Estimates, from a fitted model

# ML-estimated compression modulus [gigapascals]; ML-estimated Debye temperature Θ_D [K]; ML-estimated highest phonon frequency ω_max [meV]; ML-estimated ΔH_f [eV/atom]; ML-estimated Young's modulus [gigapascals]
KTaBr6: 10.5 105 30 -1.33 12.7
CrSiO4: 116 655 120 -2.57 204
CdCs$_{6}$Te$_{4}$: 13.0 103 16 -1.16 15.1
AuO: 82 185 74 -0.02 58
SrCaAg2As2: 55 239 25 -0.83 86
Al$_{0.7}$Ga$_{0.3}$PO$_{4}$: 35.2 466 150 -2.84 69
Ti$_{0.7}$Cr$_{2.3}$: 189 541 46 -0.03 237
Ti$_{1.1}$Fe$_{0.9}$O$_{3}$ (R$\bar{3}$, No. 148): 165 538 85 -2.66 173
I$_{3}$Sn (Pnma, No. 62): 10.0 99.7 23 -0.43 14.0
ErFePt: 141 245 28 -0.74 143
DyPdSi: 120 299 39 -1.04 152
CaF$_{6}$FeNa: 48.2 392 71 -3.22 60
CaReH9: 29.4 371 260 -0.20 50
B$_{2}$Co$_{5}$Ni: 238 493 71 -0.23 254
GaAgGe2O6 (C2/c): 114 412 110 -1.74 124
Rb2Zn(IrO3)2: 90 263 87 -1.32 85
CdNdO$_{3}$: 132 345 74 -2.52 120
Al$_{0.4}$Pt$_{0.6}$: 212 293 45 -0.94 203
CoIrNi: 245 384 31 -0.02 280
Ni$_{0.6}$Fe$_{0.4}$O: 172 518 57 -1.36 181
Sn₂CS: 49.9 222 92 -0.03 64
Ba$_{0.94}$Cd$_{0.06}$RuS$_{3}$ (Pnma, No. 62): 64 258 50 -1.20 67
Ir$_{0.66}$Pr$_{0.34}$O$_{2}$: 164 342 84 -1.64 146
Zr15Co2W3N7: 184 381 67 -1.08 240